Estimates from a network trained on simulations for materials that may not exist (not calculations):

Within ML-HSE06, the (001) facet of tetragonal BaCuSeF (P4/nmm, no. 129) (from the bulk band edges) is found to have an ionization potential (IP) of 4.39 eV.